Crystal & Space group & Theory & Rigidity modulus [GPa] \\
\hline
Ba2Mg4Mn4O13 & #63 & ML-r2SCAN+U & 74 \\
Ca2Mg2Sc3Ni8P3 & Pm & ML-DFT-r2SCAN & 52 \\
LaMg3Al8 & P3m1 & ML-DFT-r2SCAN & 32.7 \\
Y3NiZn3Ga2 & #189 & ML-DFT-r2SCAN & 45.1 \\